# ML estimates

With ML-RPBE, we obtain for a (001)-oriented surface of GaIrNiSc [I-4m2] a RPBE adsorption energy of H of -0.5 eV.
Calculations on a (11-21)-oriented surface of PtMgCe [P-62m] with ML-DFT-r2SCAN yield an adsorption energy of H2O calculated with the r²SCAN functional of -0.9 eV.
With ML-RPBE, we obtain for a (100)-oriented surface of TiZnSb2 [I-42d] a ΔE_CO* (RPBE) of -0.7 eV.
Calculations on a (103)-oriented surface of Dy4Sn2BiSbPd10 [P4mm] with ML-RPBE yield a RPBE adsorption energy of H of -0.2 eV.
Calculations on a (101)-oriented surface of PdNi [P4/mmm] with ML-DFT-r2SCAN yield a r2SCAN-calculated fluorine adsorption energy ΔE_F of -0.4 eV.
With ML-DFT-r2SCAN, we obtain for the (101) surface of Sr2InSn6 [Immm] a r2SCAN-calculated hydrogen adsorption energy ΔE_H of 0.0 eV.
With ML-RPBE, we obtain for a (010)-oriented surface of V10LiKSe16 [Cc] a RPBE adsorption energy of C of 3.4 eV.
With an ML model of the study of adsorption in HSE06 (starting from r2SCAN's structures), we obtain for a (210)-oriented surface of Nb3CsO8 [Pnma] a ΔE_H* (HSE06) of 0.5 eV.
With an ML model of the study of adsorption in HSE06+D4 (starting from r2SCAN's structures), we obtain for the (201) surface of V2S5 [C2/m] an adsorption energy ΔE_H calculated with HSE06+D4 of -0.1 eV.
Calculations on a (211)-oriented surface of AuMn3CsTe4 [Ima2] with ML-RPBE yield a RPBE adsorption energy of C of 4.3 eV.
With an ML model of the study of adsorption in HSE06+D4 (starting from r2SCAN's structures), we obtain for a (011)-oriented surface of SnPt [Pnma] an adsorption energy E_ads of CO calculated using HSE06 with the D4 dispersion correction of -0.6 eV.
With ML-RPBE, we obtain for a (001)-oriented surface of MnNp4S7 [Cm] a RPBE adsorption energy of N of 0.2 eV.
Calculations on a (105)-oriented surface of In4LiCo [P4/mmm] with ML-RPBE yield a RPBE adsorption energy of H of -0.2 eV.
With an ML model of the study of adsorption in HSE06+D4 (starting from r2SCAN's structures), we obtain for a (100)-oriented surface of Mo2MnO8 [P2_13] an adsorption energy ΔE_H calculated with HSE06+D4 of -1.8 eV.
With an ML model of the study of adsorption in HSE06+D4 (starting from r2SCAN's structures), we obtain for the (010) surface of Al11Si3Sn14C14N15 [Pmn21] an adsorption energy ΔE_O calculated with HSE06+D4 of 1.4 eV.
With an ML model of the study of adsorption in HSE06+D4 (starting from r2SCAN's structures), we obtain for the (001) surface of ThRu2Ge2 [I4/mmm] an adsorption energy ΔE_F calculated with HSE06+D4 of -2.1 eV.
With ML-RPBE, we obtain for the (001) surface of UGeSe [I4/mmm] a ΔE_COOH* (RPBE) of 0.2 eV.
With ML-RPBE, we obtain for the (001) surface of Sc4Co4Ge7 [I4/mmm] a ΔE_OH* (RPBE) of -1.5 eV.
With ML-RPBE, we obtain for a (11-1)-oriented surface of C14H14N2O2S [P-1] a ΔE_NH3* (RPBE) of -0.4 eV.
Calculations on a (001)-oriented surface of Fe3Mn2Si3 [Pmmm] with ML-RPBE yield a RPBE adsorption energy of H of -0.4 eV.
With ML-RPBE, we obtain for the (101) surface of Ni3SnGe [Pnma] a RPBE adsorption energy of Cl of -0.9 eV.
Calculations on the (001) surface of Pd5InC [P4/mmm] with ML-DFT-r2SCAN yield a r2SCAN-calculated sulfur adsorption energy ΔE_S of -1.8 eV.
Calculations on a (210)-oriented surface of Pt2ScSr [P4/mmm] with ML-DFT-r2SCAN yield an adsorption energy of HCOO calculated with the r²SCAN functional of -3.4 eV.
With ML-RPBE, we obtain for the (113) surface of Fe3Co2Be [P4/mmm] a RPBE adsorption energy of N of -0.8 eV.
With ML-DFT-r2SCAN, we obtain for a (110)-oriented surface of Zn5ZrY4 [P4/mmm] a r2SCAN-calculated fluorine adsorption energy ΔE_F of -2.9 eV.
With an ML model of the study of adsorption in HSE06 (starting from r2SCAN's structures), we obtain for a (100)-oriented surface of Ga2InMg [P4/mmm] a ΔE_H* (HSE06) of 0.2 eV.
With ML-DFT-r2SCAN, we obtain for a (100)-oriented surface of PbSnZnO5 [P2_1/m] an adsorption energy of NH3 calculated with the r²SCAN functional of -1.3 eV.
With ML-RPBE, we obtain for a (011)-oriented surface of RhNi3 [Pnma] a ΔE_CO* (RPBE) of -1.6 eV.
Calculations on a (01-12)-oriented surface of SnIn4Au5 [P-3m1] with an ML model of the study of adsorption in HSE06 (starting from r2SCAN's structures) yield an E_ads of CO (HSE06) of -0.2 eV.
With an ML model of the study of adsorption in HSE06 (starting from r2SCAN's structures), we obtain for a (001)-oriented surface of TaYO4 [Amm2] a ΔE_H* (HSE06) of 1.0 eV.
Calculations on the (10-12) surface of HfNb2C3 [P-3m1] with ML-RPBE yield a RPBE adsorption energy of O of 0.1 eV.
Calculations on a (001)-oriented surface of Ga3Cu2Ni [Cmmm] with ML-DFT-r2SCAN yield a r2SCAN-calculated oxygen adsorption energy ΔE_O of 0.3 eV.